Machine-learning estimates for real and hypothetical materials.

We ran ML-r²SCAN on CuNiCa2As2 (P-6m2) and found that its plasma frequency is 3.4 eV.
We ran ML-r²SCAN on Pt2Cr2Ba6Na2O17 (P63/mmc) and found that its rigidity modulus is 38 GPa.
We ran an ML model of a dielectric-dependent hybrid with spin–orbit coupling on the SrHfO3/NaSbO3 heterojunction (substrate: LaSc0.5In0.5O3(001)) (remark: this method failed a lab check) and found that its band offset CBM(NaSbO3) − CBM(SrHfO3) is -3.8 eV.
We ran ML-r²SCAN on V5KSe8 (C2/m) and found that its estimated energy gap is 0.0 eV.
When a FeAl/Si(100) Schottky contact is calculated with ML-r²SCAN, the areal energy density of the interface is 0.9 J/m2.
We ran ML-r2SCAN+rVV10 with HSE06 band edges on I41/a BaWO4(101) on P4/nmm LaCuOS(102) and found that its band offset VBM(BaWO4) − VBM(LaCuOS) is -3.6 eV.
We ran ML-LDA on Pd2YNaSi (C2) and found that its rigidity modulus is 30 GPa.
When β-Al0.5In0.25Ga1.25O3/β-Al0.5In1.5O3 on β-Ga2O3(001) is calculated with an ML model of a dielectric-dependent hybrid with spin–orbit coupling (remark: this method failed a lab check), the band offset VBM(β-Al0.5In0.25Ga1.25O3) − VBM(β-Al0.5In1.5O3) is -0.4 eV.
We ran ML-r2SCAN and r2SCAN+rVV10 on HfWSe4Cl2 (P42nm) and found that its static dielectric constant is 11.
When the (015) surface of NbHf2B4 (Immm) is calculated with ML-r²SCAN, the work function Φ is 4.0 eV.
When Ca and Ni on each other's sites in CaNi7O8 (P3m1) (charge: 0) is calculated with ML-r²SCAN, the close anti-site pair energy is 0.5 eV.
We ran ML-RPBE on a (210) slab of GaAu (Pnma) and found that its energy of adsorption of CO (GGA-RPBE) is -0.1 eV.
We ran ML-r2SCAN+rVV10 with HSE06 band edges on GaSe monolayer contacted by Y(10-10) (remark: this method failed a lab check) and found that its n-type SBH is 1.7 eV.
When LaCsO4 (C2/c) is calculated with ML-r²SCAN, the conduction-band effective mass is 1.2 m_e.
When Nb4NdAsO15 (P1) is calculated with ML-r²SCAN, the electronic contribution to the dielectric constant is 4.7.
When I41/a BaAu2O4(100) on F-43m GaN(100) is calculated with ML-r2SCAN+rVV10 with HSE06 band edges, the band offset VBM(BaAu2O4) − VBM(GaN) is -0.1 eV.
When the point defect F_O in La2O6S (C2/c) is calculated with ML-r2SCAN with HSE06 band edges (remark: further charges may be stable), the (0/−1) CTL above the VBM is 6.4 eV.
We ran ML-r²SCAN on the (10-17) surface of NaFe6Ge4 (R-3m) and found that its surface energy γ is 1.3 J/m2.
We ran ML-r2SCAN+rVV10 on ordered GeSe0.5S1.5 (I-42m) and found that its bulk modulus B is 22 GPa.
We ran ML-r²SCAN on H solute in Ni at 700 K and found that its segregation free energy at grain boundaries (ΔF_seg) is -0.3 eV.
When C12H11Ge3O5 (P21) is calculated with ML-r2SCAN+rVV10, the mh* is 8 m_e.
We ran ML-r²SCAN on Y4GaSe2 (I4/mmm) and found that its formation energy from the elements is -1.3 eV atom⁻¹.
We ran ML-r2SCAN+rVV10 with HSE06 band edges on the point defect V_Sc in ScAgBaTe2O (Cmcm) (at the allowed chemical potentials that minimize its formation energy) (remark: further charges may be stable) and found that its E_form (EF at midgap) is 1.0 eV.
When an Y2Au/AlGaN2(0001) Schottky contact is calculated with ML-r2SCAN with HSE06 band edges (remark: this method failed a lab check), the n-type SBH is 1.2 eV.
We ran ML-r2SCAN+rVV10 with HSE06 band edges on the rhombohedral CuFeO2(01-12)/cubic InAs(110) heterointerface, fit 2 and found that its band offset VBM(CuFeO2) − VBM(InAs) is -0.5 eV.
We ran ML-r2SCAN+rVV10 on a film of orthorhombic AlInN2(010) [wurtzite (10-10)] on cubic CsF(100) (remark: this method failed a lab check) and found that its work per unit area to separate the interface into two free surfaces is 0.7 J/m2.
When a (20-1) slab of TaMn2Cu3O6 (C2/m) is calculated with ML-r²SCAN, the surface energy γ is 0.7 J/m2.
We ran ML-RPBE on a (131) slab of Ir2ThAs (Cmcm) and found that its RPBE-calculated carbon adsorption energy ΔE_C* is 2.2 eV.
We ran ML-r2SCAN+rVV10 on GeS monolayer contacted by VSe2 and found that its Wad (unrelaxed) is 0.3 J/m2.
We ran ML-r²SCAN on the point defect Mg_Ga in Ga2O3 (C2/m) (remark: further charges may be stable) and found that its (0/−1) CTL above the VBM is 1.1 eV.
When the point defect Se_N in WMg3N4 (Pmn21) is calculated with ML-HSE06 (remark: further charges may be stable), the (+1/0) CTL above the VBM is 3.6 eV.
When amorphous W0.86Ta0.14Ox is calculated with ML-r2SCAN+rVV10 (remark: a learned potential made the glass), the per-atom formation energy is -2.3 eV atom⁻¹.